# Output of a DFT surrogate for real and hypothetical materials

Compound & Space group & Functional & Atomisation energy per atom including spin-orbit effects [eV/atom] \\
\hline
NaU$_2$O$_2$Br$_6$ & P2$_1$2$_1$2, no. 18 & ML-r2SCAN & 4.3 \\
BaPt2Cu9 & P4mm & ML-r2SCAN & 4.0 \\
Mg$_{15}$ZrIn$_4$Au$_3$ & Cm, no. 8 & ML-r2SCAN & 2.5 \\
Ta$_2$GeRh & C2/m, no. 12 & ML-r2SCAN & 6.5 \\
La$_2$Rh$_4$GaSn$_3$ & P-4m2, no. 115 & ML-r2SCAN & 4.9 \\
Y5GaPb2 & I4/mcm & ML-r2SCAN & 4.1 \\
Y2NiAu & P21/m & ML-r2SCAN & 4.7 \\
Rb$_2$MgGeBr$_6$ & Pccn, no. 56 & ML-r2SCAN+rVV10 & 3.1 \\
Zr2NiPt & Amm2 & ML-r2SCAN & 6.1 \\
PdInSn$_3$ & Ama2, no. 40 & ML-r2SCAN & 3.2 \\
ZnPtIrSn & F-43m, no. 216 & ML-r2SCAN & 4.2 \\
La$_2$Bi & I4/mmm, no. 139 & ML-r2SCAN+rVV10 & 4.3 \\
ZnPdCu$_2$ & Pmmn, no. 59 & ML-r2SCAN & 3.6 \\
Co$_7$N & Fm-3m, no. 225 & ML-r2SCAN & 4.6 \\
ZrV$_3$Ga$_2$Pd$_{18}$Ru$_6$ & Pmma, no. 51 & ML-r2SCAN & 4.8 \\
Ba$_{10}$Sr$_6$Bi$_{17}$S$_9$ & F-43m, no. 216 & ML-r2SCAN+rVV10 & 3.6 \\
Hf$_4$W$_5$Cr$_4$ & C2/m, no. 12 & ML-r2SCAN & 5.9 \\
La4Sc6Cu23Pd3Au & P-6 & ML-r2SCAN & 4.2 \\
Sc$_2$Re$_3$Si$_4$ & P4$_1$2$_1$2, no. 92 & ML-r2SCAN & 6.1 \\
SnBrI & Pnma & ML-r2SCAN+rVV10 & 2.6 \\
Ti2Re3C3 & P63/mmc & ML-r2SCAN & 7.2 \\
Y2IrO6 & P42/mnm & ML-r2SCAN & 6.0 \\
CaPt$_3$B & I4mm, no. 107 & ML-r2SCAN & 5.5 \\
Pd$_5$AuGa & P4/mmm, no. 123 & ML-r2SCAN & 4.1 \\